* FePt3O8 (P63mc), (10-11) surface: ML-r2SCAN meta-GGA surface energy 1.2 J/m^2
* strontium magnesium molybdate (Sr2MgMoO6) (P2_1/c), (010) face, from the bulk band edges: ML-r2SCAN meta-GGA ionization potential (IP) 6.8 eV
* Sr4HfTe3O12 (P-1): ML-r2SCAN meta-GGA hole effective mass 1.6 m₀
* Zr3Zn4Al5 (Pmmm): ML-r2SCAN meta-GGA compression modulus 114 GPa
* YB6 (Pm-3m), (221) surface: ML-r2SCAN meta-GGA electron work function 4.2 eV
* Hg0.3125Zn0.6875Te/GaAs0.125Sb0.875 on In0.75Ga0.25As(001): ML-HSE06+SOC (remark: this method failed a lab check) band offset CBM(GaAs0.125Sb0.875) − CBM(Hg0.3125Zn0.6875Te) -0.1 eV
* LiSm2FeO6 (P2_1/c): ML-r²SCAN+U (remark: 4f levels left out) predicted band gap 1.7 eV
* Ce3Pt3Bi4 (I-43d): ML-r²SCAN+rVV10 free-carrier plasma frequency 1.2 eV
* PtS2 monolayer supported on MoSi2(110): ML-r²SCAN+rVV10 with HSE06 band edges (remark: this method failed a lab check) Ec − EF at the interface 1.0 eV
* Rb2Ra5Mg4UP2S (P2/m): ML-HSE06 hybrid DFT predicted band gap 0.0 eV
* VCu3HgTe3S2 (C2/m): ML-r2SCAN meta-GGA high-frequency dielectric constant ε∞ (r2SCAN) 11
* BSI (Pca2_1), (100) face: ML-r²SCAN+rVV10 ionization potential (IP) 5.8 eV
* Y3Lu3MoW2O18 (P1): ML-r2SCAN meta-GGA formation enthalpy -3.3 eV per atom
* CaS(100) covered by NdTe(100): ML-r²SCAN+rVV10 (remark: this method failed a lab check) separation work 0.5 J/m^2
* Ba2Sr2In2Ag (R3m), (01-18) face: ML-r2SCAN meta-GGA electron work function 2.6 eV
* lanthanum aluminum germanide (LaAlGe) (Amm2), (010) face: ML-r²SCAN+rVV10 electron work function 3.6 eV
* Ge(111) contacted by Nb4N5: ML-r2SCAN meta-GGA specific interface energy γi 1.6 J/m^2
* AgAuS2 (P2_1/c), (001) face: ML-r2SCAN meta-GGA ionization potential (IP) 5.4 eV
* La3In10GaCuTe3Se19 (P1): ML-HSE06 hybrid DFT electronic contribution to the dielectric constant 7.4
* Ti4Co2Ni3 (C2/m): ML-r2SCAN meta-GGA shear modulus 57 GPa
* a-Si16Ga9Se66S9: ML-HSE06 hybrid DFT (remark: a learned potential made the glass) predicted electronic gap not counting tail states 2.3 eV
* RbGdV2Se6 (P-1): ML-r²SCAN+rVV10 hole effective mass 1.8 m₀
* Li6Y6Sn3Pt16 (P1): ML-r2SCAN meta-GGA formation enthalpy -1.0 eV per atom
* Li2Ba4OF8 (P4/mmm), (112) face: ML-r²SCAN+U surface energy 0.5 J/m^2